Estimates, from a fitted model

Table. ML-estimated bandgap [electron volts].
Sn0.7V0.3O2: 2.28
In0.92Ga0.1As0.08Sb0.9: 0.22
HgRh2S4: 1.13
Sr3Fe2Br2O4: 2.29
Fe(YO2)2: 2.50
P21/c Sr3Sc2(PO4)4: 5.86
CsZn4In5Se12: 2.03
BeSnP2: 1.63
La3MoO7: 1.77
La3Mo2O9: 0.95
Ag2Ga2Se3S: 2.00
SiH3Cl: 6.98
TiCoB2O6: 2.55
Mg3.2Nb2Cd0.8S9: 1.84
ZnSbSe3: 1.48
Cd2SmSbSe5: 1.41
Ga1.5Sb0.5Te0.3: 0.61
Ba3Fe2Sb4Se16 (P21/c, No. 14): 0.99
La0.75Gd0.25MnAsO: 0.90
Pd(ClO3)2 (Pbca, No. 61): 2.36
CaIn2Se4: 2.16
Cs3Bi0.9Sb1.1Br9: 2.39
Fm-3m SnTe0.9S0.1: 0.22
CsTi0.32W1.68O6: 3.31
iodine pentachloride: 2.71
manganese disilicide: 0.62
SeSi0.96Ge0.04: 1.57
GaSb0.94P0.06 (F-43m, No. 216): 0.71
KY5Se8: 1.93
CrTiNb2O10: 2.34
R-3m Ca3LaV3O12: 3.21
AgGeSbO5: 2.76